Values estimated by a neural network for possibly hypothetical materials

Formula & Space group & Method & Result \\
\hline
Ga$_{2}$Al$_{4}$O$_{9}$ & C2/m & ML-DFT-r2SCAN & hole mass 4.7 m_e \\
K4LaU3S12 & Im-3m & ML-r²SCAN+rVV10 & hole mass 0.71 m_e \\
Bi$_{4}$S$_{3}$O$_{3}$ & Pbam & ML-DFT-r2SCAN & hole mass 1.28 m_e \\
AcPuO5 & Immm & ML-r²SCAN, averaged at 300 K, over all directions & mean hole mass 2.19 mₑ \\
RaCa$_{2}$In$_{6}$O$_{12}$ & P$\bar{6}$ & ML-DFT-r2SCAN & hole mass 6.0 m_e \\
Mg$_{2}$Mn$_{3}$O$_{8}$ & C2/m & ML-r²SCAN+U & hole mass 4.8 m_e \\
Y$_{4}$MnOS$_{6}$ & P6$_{3}$mc & ML-DFT-r2SCAN & hole mass 2.54 m_e \\
Na4KReO6 & C2/m & ML-DFT-r2SCAN & hole mass 9.0 m_e \\
K$_{2}$Cu$_{2}$AsPO$_{8}$ & P2$_{1}$/c & ML-DFT-r2SCAN & hole mass 17.3 m_e \\
Rb2NbSCl5 & I4mm & ML-r²SCAN+rVV10 & hole mass 2.08 m_e \\
HgAsS & Pmn21 & ML-HSE06 with spin–orbit coupling & hole mass 0.50 m_e \\
La$_{3}$CuS$_{5}$ & P6$_{3}$/mcm & ML-r²SCAN+rVV10 & hole mass 0.97 m_e \\
AgCrNpS4 & Imma & ML-DFT-r2SCAN & hole mass 2.76 m_e \\
SrGaAsO & Cmcm & ML-r²SCAN+rVV10 & hole mass 0.39 m_e \\
GaCrSbO$_{6}$ & P4$_{2}$nm & ML-r²SCAN+U & hole mass 3.22 m_e \\
AgCuSb$_{2}$Se$_{4}$ & P2$_{1}$/m & ML-DFT-r2SCAN & hole mass 0.68 m_e \\
Y$_{3}$AgSiS$_{7}$ & P6$_{3}$ & ML-DFT-r2SCAN & hole mass 1.42 m_e \\
Li$_{2}$In$_{4}$RuS$_{6}$ & P2$_{1}$/c & ML-DFT-r2SCAN & hole mass 1.89 m_e \\
Mg$_{2}$ZnMo$_{6}$O$_{15}$ & P$\bar{1}$ & ML-DFT-r2SCAN & hole mass 7.5 m_e \\
Al$_{4}$Sb$_{2}$Te$_{3}$ & Imm2 & ML-DFT-r2SCAN & hole mass 0.58 m_e \\
C$_{5}$H$_{5}$BBrF$_{4}$N & C2/c & ML-r²SCAN+rVV10 & hole mass 5.0 m_e \\
SrCaSbAsO7 & Cm & ML-DFT-r2SCAN & hole mass 3.8 m_e \\
Mg$_{3}$MnO$_{2}$(FeO$_{3}$)$_{2}$ & C2/m & ML-r²SCAN+U & hole mass 2.98 m_e \\
NaCr$_{2}$AgF$_{8}$ & F$\bar{4}$3m & ML-r²SCAN+U & hole mass 15.0 m_e \\
Ca9Ge4Se11S2 & P1 & ML-r²SCAN+rVV10 & hole mass 0.78 m_e \\
ordered In$_{0.25}$Al$_{0.75}$P & C2/m & ML-DFT-r2SCAN & hole mass 0.67 m_e \\
NaGd$_{2}$F$_{7}$ & P$\bar{4}$2$_{1}$m & ML-DFT-r2SCAN & hole mass 15.7 m_e \\
SiI$_{2}$Br & Pnma & ML-r²SCAN+rVV10 & hole mass 2.47 m_e \\
Sr$_{6}$La$_{2}$Al$_{4}$O$_{15}$ & P2/c & ML-DFT-r2SCAN & hole mass 6.7 m_e \\
CsAgAl$_{2}$Br$_{8}$ & P$\bar{3}$ & ML-r²SCAN+rVV10 & hole mass 4.5 m_e \\
LaBiZnO$_{4}$ & Pc & ML-r²SCAN+rVV10 & hole mass 2.19 m_e \\
O6RuScSr2 & C2/m & ML-r²SCAN+rVV10, without spin-orbit coupling, averaged at 300 K, over all directions & mean hole mass 2.71 mₑ \\